{"formula": "Cu2MoO4", "sg": "P4/nbm", "xc": "ML-r²SCAN+U, with HSE06's ε∞", "total (electronic + ionic) dielectric constant": 8.1}
{"formula": "ordered Rb₀.₅Cs₀.₅LaBr₄", "sg": "P2/m", "xc": "ML-r²SCAN+rVV10", "estimated bandgap [eV]": 3.87}
{"formula": "Sr4In9Sb6Se6S10", "sg": "P3m1", "xc": "ML-DFT (PBEsol)", "ρ(300 K) [micro-ohm cm]": 80}
{"formula": "PdTe₂ contact to ML PtSe₂", "xc": "ML-r²SCAN+rVV10", "unrelaxed work of adhesion [J/m²]": 0.31}
{"formula": "InCaPTe (101̄0)", "sg": "P6₃mc", "xc": "ML-r²SCAN+rVV10", "ionisation energy [eV]": 4.77}
{"formula": "LiPS", "sg": "Pbcn", "xc": "ML-HSE06+D3", "estimated bandgap [eV]": 2.23}
{"formula": "Se₄O₅ (100)", "sg": "P4₂/nmc", "case": "from the bulk band edges", "xc": "ML-r2SCAN meta-GGA", "ionisation energy [eV]": 6.49}
{"formula": "Bi deposited on InAs(110)", "xc": "ML-r2SCAN meta-GGA", "interfacial energy per unit area (γ_int) [J/m²]": 0.50}
{"formula": "Cu₆GeWS₈", "sg": "F4̄3m", "xc": "ML-r2SCAN meta-GGA", "r2SCAN electronic dielectric constant": 7.39}
{"formula": "RhGe deposited on ZnO(0001)", "xc": "ML-r²SCAN with HSE06 band edges", "remark": "this method failed a lab check", "n-type Schottky barrier height [eV]": -0.05}
{"formula": "amorphous Hf72Zr18P10 oxide", "xc": "ML-r²SCAN with HSE06's shift", "remark": "a learned potential made the glass; this method failed a lab check", "estimated Tauc band gap [eV]": 5.40}
{"formula": "intermetallic RaBaPt", "sg": "P3m1", "xc": "ML-DFT (PBEsol)", "ρ(300 K) [micro-ohm cm]": 26.2}
{"formula": "BaHf₀.₇₅Ti₀.₂₅O₃/SrZrO₃ interface, strained to K₀.₅Ag₀.₅TaO₃ (001)", "xc": "an ML model of a dielectric-dependent hybrid + spin-orbit coupling", "remark": "this method failed a lab check", "band offset CBM(second layer) − CBM(first layer) [eV]": 1.16}
{"formula": "iron nickel arsenide Fe₁₇Ni₁₇As₄", "sg": "R3̄m", "xc": "ML-r2SCAN meta-GGA", "ΔHf [eV per atom]": -0.08}
{"formula": "ZrSi deposited on ZnO(0001̄)", "xc": "ML-r2SCAN meta-GGA", "interfacial energy per unit area (γ_int) [J/m²]": -2.31}
{"formula": "NiAl2O5", "sg": "Pnnm", "case": "(100) surface, from the bulk band edges", "xc": "ML-r²SCAN+U", "ionisation energy [eV]": 8.28}